Estimated by a model fitted to DFT

{"compound": "cubic In₂O₃", "space_group": "Ia3̄", "system": "platinum interstitial migration, bixbyite, q = 0", "method": "estimated DFT-r2SCAN", "migration barrier [eV]": 1.38}
{"compound": "cubic SiC", "space_group": "F4̄3m", "system": "calcium–vacancy pair moving on the silicon sublattice, 3C, q = -4", "method": "ML-DFT-HSE06", "migration barrier [eV]": 4.34}
{"compound": "trigonal SiO₂", "space_group": "P3₂21", "system": "fluorine interstitial migration, α-quartz, q = +1", "method": "surrogate DFT-r2SCAN", "migration barrier [eV]": 1.17}
{"compound": "Ge", "system": "cobalt interstitial migration, q = +2", "method": "ML-estimated DFT-r2SCAN", "migration barrier [eV]": 0.39}
{"compound": "Si", "space_group": "Fd-3m", "system": "N migration by the vacancy mechanism, diamond-cubic, on Si's site, paired with a vacancy of Si, charge -2", "method": "surrogate DFT-r2SCAN", "migration barrier [eV]": 2.54}
{"compound": "ZnSe", "space_group": "F-43m", "system": "Cr migration by the interstitial mechanism, zinc-blende, charge +2", "method": "ML-estimated DFT-HSE06", "migration barrier [eV]": 0.71}
{"compound": "cubic Y₂O₃", "space_group": "Ia3̄", "system": "barium–vacancy pair moving on the yttrium sublattice, bixbyite, q = -4", "method": "surrogate DFT-r2SCAN", "migration barrier [eV]": 2.73}
{"compound": "cubic TiC", "space_group": "Fm3̄m", "system": "silver–vacancy pair moving on the titanium sublattice, rock-salt", "method": "estimated DFT-r2SCAN", "migration barrier [eV]": 4.96}
{"compound": "GaSb", "system": "zirconium–vacancy pair moving on the gallium sublattice, q = -1", "method": "ML-predicted DFT-r2SCAN", "migration barrier [eV]": 1.97}
{"compound": "Al2O3", "space_group": "C2/m", "system": "F migration by the interstitial mechanism, θ-phase, charge +1", "method": "ML-estimated DFT-r2SCAN", "migration barrier [eV]": 1.36}
{"compound": "cubic Sc₂O₃", "space_group": "Ia3̄", "system": "boron–vacancy pair moving on the scandium sublattice, bixbyite, q = -3", "method": "surrogate DFT-r2SCAN", "migration barrier [eV]": 2.06}
{"compound": "trigonal La₂O₃", "space_group": "P3̄m1", "system": "tellurium–vacancy pair moving on the oxygen sublattice, hexagonal, q = -2", "method": "ML-predicted DFT-r2SCAN", "migration barrier [eV]": 2.46}
{"compound": "AlAs", "system": "nickel–vacancy pair moving on the aluminum sublattice, q = -2", "method": "ML-predicted DFT-HSE06", "migration barrier [eV]": 2.01}
{"compound": "tetragonal GeO₂", "space_group": "P4₂/mnm", "system": "carbon interstitial migration, rutile, q = +4", "method": "surrogate DFT-HSE06", "migration barrier [eV]": 1.32}
{"compound": "MgO", "system": "copper interstitial migration, q = +2", "method": "ML-DFT-HSE06", "migration barrier [eV]": 0.69}
{"compound": "GaP", "system": "carbon–vacancy pair moving on the phosphorus sublattice, q = 0", "method": "estimated DFT-HSE06", "migration barrier [eV]": 2.71}
{"compound": "tetragonal SnO₂", "space_group": "P4₂/mnm", "system": "palladium interstitial migration, rutile, q = 0", "method": "ML-predicted DFT-HSE06", "migration barrier [eV]": 0.36}
{"compound": "GaN", "space_group": "P63mc", "system": "Cl migration by the vacancy mechanism, wurtzite, on N's site, paired with a vacancy of N, charge +1", "method": "estimated DFT-r2SCAN", "migration barrier [eV]": 4.41}
{"compound": "cubic CoSi₂", "space_group": "Fm3̄m", "system": "zirconium–vacancy pair moving on the silicon sublattice, fluorite-type", "method": "ML-predicted DFT-r2SCAN", "migration barrier [eV]": 2.03}
{"compound": "tetragonal HfSiO₄", "space_group": "I4₁/amd", "system": "carbon interstitial migration, zircon-type, q = 0", "method": "estimated DFT-r2SCAN", "migration barrier [eV]": 1.86}
{"compound": "LaAlO3", "space_group": "R-3c", "system": "Zr migration by the interstitial mechanism, rhombohedral, charge +4", "method": "surrogate DFT-HSE06", "migration barrier [eV]": 2.86}
{"compound": "tetragonal ZrO₂", "space_group": "P4₂/nmc", "system": "tantalum interstitial migration, tetragonal, q = +5", "method": "estimated DFT-HSE06", "migration barrier [eV]": 2.87}
{"compound": "Ag", "system": "tin–vacancy pair moving on the silver sublattice", "method": "ML-DFT-r2SCAN", "migration barrier [eV]": 0.61}
{"compound": "WS2", "space_group": "P63/mmc", "system": "P migration by the interstitial mechanism, bulk 2H, charge +1", "method": "surrogate DFT-r2SCAN", "migration barrier [eV]": 1.01}